Surrogate-model predictions for possibly hypothetical materials

A (1 0 0) slab of Pb-Pd-Ag compound PbPdAg (space group P213) was studied in ML-DFT-r2SCAN, where its surface energy equals 0.67 J/m2.

The (11-20) surface of AlSn7C7As (space group R3m) was studied in ML-DFT-r2SCAN, where its surface energy equals 1.67 J/m2.

Within ML-DFT-r2SCAN, a (10-11) slab of CuCoO3 (copper cobalt oxide) (space group R-3) is found to have a surface energy of 1.52 J/m2.

Within ML-r2SCAN+rVV10, a (1 1 0) slab of BaO3 (barium oxide) (space group P-421m) is found to have a surface energy of 0.68 J/m2.

A (1 1 2) slab of LiSrAlO4 (lithium strontium aluminum oxide) (space group Pnma) was studied in ML-DFT-r2SCAN, where its surface energy equals 0.91 J/m2.

A (0 1 2) slab of Ca-Mg-Zn compound Ca3Mg8Zn3 (space group Immm) was studied in ML-DFT-r2SCAN, where its surface energy equals 0.78 J/m2.

A (10-10) slab of Cu2IBr (space group P3m1) was studied in ML-DFT-r2SCAN, where its surface energy equals 0.07 J/m2.

A (0 5 1) slab of Tb2Ir2Ge (terbium iridium germanide) (space group Immm) was studied in ML-DFT-r2SCAN, where its surface energy equals 1.35 J/m2.

Within ML-DFT-r2SCAN, the (21-31) surface of Pd2Sb (space group P-62m) is found to have a surface energy of 0.81 J/m2.

A (2-1-12) slab of LaTiVO6 (lanthanum titanium vanadium oxide) (space group P312) was studied in ML-r2SCAN+rVV10, where its surface energy equals 0.90 J/m2.

Within ML-DFT-r2SCAN, the (111) surface of KPF6 (space group Fm-3m) is found to have a surface energy of 0.10 J/m2.

A (1 1 2) slab of Ba2Fe2OSe2F2 (space group I4/mmm) was studied in ML-DFT-r2SCAN, where its surface energy equals 0.56 J/m2.